Surrogate-model predictions

trigonal TiTe2(0001)/SiO2(100) (I-42d)
functional: surrogate r2SCAN+rVV10
remark: this method failed a lab check: work of separation
work per unit area to separate the interface into two free surfaces: 0.33 J m⁻²

Fm-3m Pt(100) on I-42d ZnSnP2(100)
functional: surrogate r2SCAN+rVV10
remark: this method failed a lab check: work of separation
work per unit area to separate the interface into two free surfaces: 3.27 J m⁻²

tetragonal TaMoN(001)/body-centered cubic Li(100)
functional: surrogate r2SCAN+rVV10
work per unit area to separate the interface into two free surfaces: 1.55 J m⁻²

face-centered cubic Au(100)/B2 NdCd(110)
functional: surrogate r2SCAN+rVV10
work per unit area to separate the interface into two free surfaces: 2.91 J m⁻²

Li(110)/W5Si3(101) (W5Si3 structure)
functional: surrogate r2SCAN+rVV10
remark: this method has passed no lab check, and failed one on pairs that react
reversible work per unit area to separate the interface into two free surfaces: 2.31 J m⁻²

trigonal SnSe2(0001)/hexagonal BaAgP(0001)
functional: surrogate r2SCAN+rVV10
work per unit area to separate the interface into two free surfaces: 0.77 J m⁻²

Cr(110)/MoN-terminated MoN(11−20) (δ-MoN structure)
functional: surrogate r2SCAN+rVV10
remark: this method has passed no lab check, and failed one on pairs that react
reversible work per unit area to separate the interface into two free surfaces: 4.02 J m⁻²

tetragonal MgH2(110)/cubic SnF3(110)
functional: surrogate r2SCAN+rVV10
work per unit area to separate the interface into two free surfaces: 0.74 J m⁻²

cubic GaAs(110)/orthorhombic Sr2In2O5(100)
functional: surrogate r2SCAN+rVV10
work per unit area to separate the interface into two free surfaces: 1.7 J m⁻²

hexagonal Mg(0001)/orthorhombic YCuS2(100)
functional: surrogate r2SCAN+rVV10
remark: this method failed a lab check: work of separation
work per unit area to separate the interface into two free surfaces: 0.62 J m⁻²

Cr(110) on PbO(001) (litharge structure)
functional: surrogate r2SCAN+rVV10
remark: this method failed a lab check: a work of adhesion's change between two substrates
reversible work per unit area to separate the interface into two free surfaces: 0.82 J m⁻²

anti-ThCr2Si2-type Gd2BiO2(001)/cubic PbTiO3(110)
functional: surrogate r2SCAN+rVV10
remark: this method failed a lab check: work of separation
work per unit area to separate the interface into two free surfaces: 2.45 J m⁻²

Pm-3m TiIr3(110) on P21/m Ir4Si5(001)
functional: surrogate r2SCAN+rVV10
work per unit area to separate the interface into two free surfaces: 5.23 J m⁻²

P-4m2 Ga2AsP(112) [zincblende (110)] on R-3m RbLaO2(10-14)
functional: surrogate r2SCAN+rVV10
work per unit area to separate the interface into two free surfaces: 0.63 J m⁻²

tetragonal BaAu2O4(110)/trigonal CaI2(0001)
functional: surrogate r2SCAN+rVV10
work per unit area to separate the interface into two free surfaces: 0.2 J m⁻²

cubic LaN(100)/cubic AlAs(100)
functional: surrogate r2SCAN+rVV10
work per unit area to separate the interface into two free surfaces: 1.56 J m⁻²